Surrogate-model predictions.

With ML-r2SCAN+U shifted to the HSE06 gap, we obtain for CoO2 (P2_1/c, no. 14) a n(0) of 3.41.

Calculations on K2Zr(PO4)2 (P-3) with ML-r2SCAN shifted to the HSE06 gap yield a n(0) of 1.597.

Calculations on C5AsI5 (Pc, no. 7) with ML-r2SCAN+rVV10 shifted to the HSE06 gap yield a n(0) of 2.29.

With ML-r2SCAN+rVV10 shifted to the HSE06 gap, we obtain for BaNa2Br2Cl2 (P-42_1m, no. 113) a n(0) of 1.71.

Calculations on BaMgZn2O4 (I-42m, no. 121) with ML-r2SCAN shifted to the HSE06 gap yield a n(0) of 1.89.

Calculations on Na9RhSi6O18 (P2, no. 3) with ML-r2SCAN+rVV10 shifted to the HSE06 gap yield a n(0) of 1.62.

With ML-r2SCAN shifted to the HSE06 gap, we obtain for Sr2Mn4AsP3 (P-3m1) a n(0) of 3.14.

Calculations on Li2Ca2SiTe (Pmc2_1, no. 26) with ML-r2SCAN+rVV10 shifted to the HSE06 gap yield a n(0) of 3.18.

With ML-r2SCAN+rVV10 shifted to the HSE06 gap, we obtain for CaZnPAt (R-3m) a n(0) of 2.65.

With ML-r2SCAN+U shifted to the HSE06 gap, we obtain for Mg2B2O5 (P1, no. 1) a n(0) of 1.60.

With ML-r2SCAN+rVV10 shifted to the HSE06 gap, we obtain for Rb4SnS4 (Cc, no. 9) a n(0) of 1.90.

Calculations on SrZr(PO4)2 (C2/m) with ML-r2SCAN shifted to the HSE06 gap yield a n(0) of 1.67.

Calculations on C4H6AgN3Te5 (Pnma, no. 62) with ML-r2SCAN+rVV10 shifted to the HSE06 gap yield a n(0) of 2.74.

Calculations on ZnScAlO4 (Imma, no. 74) with ML-r2SCAN shifted to the HSE06 gap yield a n(0) of 1.87.

With ML-r2SCAN shifted to the HSE06 gap, we obtain for CaTa2N4 (Cc, no. 9) a n(0) of 2.67.

Calculations on CaPuF6 (R-3m, no. 166) with ML-r2SCAN+U shifted to the HSE06 gap yield a n(0) of 1.444.